ML estimates for known or invented materials (not first-principles results):

With ML-r2SCAN+U+rVV10, we obtain for orthorhombic CsCeCl3 (space group No. 62) an estimated band gap Eg of 0.03 eV.

With ML-r2SCAN+U, we obtain for Ca3MgCrNiO8 (space group C2/m) an estimated band gap Eg of 0.16 eV.

Calculations on HgPtFe2O6 (space group Cmmm) with ML-r2SCAN yield an estimated band gap Eg of 0.76 eV.

With ML-r2SCAN+rVV10, we obtain for monoclinic Cs3LaY2S6 (space group No. 12) an estimated band gap Eg of 2.57 eV.